These calculated values have been blurred a little, so none is exact

Within approximate HSE06, one H atom in an interstitial position immediately neighbouring the Mg_Ga substitutional defect in wurtzite GaN [P63mc] is found to have a pair binding energy for a Fermi level at the conduction band's bottom of 0.22 eV.
Within approximate HSE06, substitutional Al on the Ga site as a nearest neighbour of Sn occupying one Ga site in beta-Ga2O3 is found to have a binding energy (positive if they attract) (Fermi level at mid-gap) of 0.01 eV.
Within approximate HSE06, a V_Si vacancy beside an Al_Si substitution in 4H-SiC (remark: Al_Si–v_Si can rearrange into a lower defect; v_Si can rearrange into a lower defect) is found to have a fixed-charge binding energy (q = -2) of -0.55 eV.
Within approximate HSE06, Mg replacing an Al atom next to a Zn atom occupying an Al site in α-Al2O3 is found to have an energy released by the reaction Mg_Al(0) + Zn_Al(0) → Mg_Al–Zn_Al(0) of 0.43 eV.